Machine-learning estimates, not calculations

P21212 Pd7Se4(110) on P63/mmc Mg(10-10); estimated r2SCAN+rVV10; work of separation 2.69 J/m²